V<sub>2</sub>WO<sub>8</sub> in Pmmn, orthorhombic; ML-r²SCAN+U; shear modulus μ 50 GPa
Sn dissolved in Al at 700 K; ML-r²SCAN; free energy of solute segregation to grain boundaries -0.7 eV
Sc<sub>3</sub>Y<sub>5</sub>O<sub>12</sub> in P1, triclinic; ML-r²SCAN; shear modulus μ 71 GPa
SrCa2Ge3O9 in P-1, (001) surface, from the bulk band edges; ML-r²SCAN; ionisation energy 6.1 eV
UF2C in Pmma, no. 51; ML-r²SCAN; predicted VBM–CBM gap 0.1 eV
Pb (111) in contact with diamond-structured C (001); ML-r²SCAN+rVV10 (remark: this method failed a lab check); work of separation 1.7 J m⁻²
Bi<sub>2</sub>H<sub>9</sub>C<sub>4</sub>NO<sub>3</sub> in P-1, triclinic, V<sub>O</sub> center; ML-r²SCAN with HSE06 band edges (remark: further charges may be stable); (0/+1) defect level above the top of the valence band 2.0 eV
CaTl<sub>4</sub>CO<sub>6</sub>(001) surface in Pm, monoclinic; ML-r²SCAN; ionisation energy 4.9 eV